Machine-learning estimates, not calculations

monoclinic HfO2, La at a site normally held by Hf directly beside interstitial O / ML-estimated HSE06 / binding energy (positive if they attract) (La_Hf(-1) + O_i(+1) → La_Hf–O_i(0)): 0.92 eV
HfZrO4 (Pc), Sc substituting for Hf paired with Te on the O site, an ordered alloy / ML-estimated HSE06 / binding energy in the neutral charge state: 1.7 eV
Si2N2O (Cmc21), B_Si-In_Si complex / ML-HSE06 / binding energy (positive if they attract) (B_Si(-1) + In_Si(-1) → B_Si–In_Si(-2)): -0.49 eV
α-Al2O3 (R-3c), nearest-neighbor pair of interstitial Fe and substitutional Se on the O sublattice / ML-predicted HSE06 / binding energy (positive if they attract) (Se_O(0) + Fe_i(+1) → Se_O–Fe_i(+1)): 0.33 eV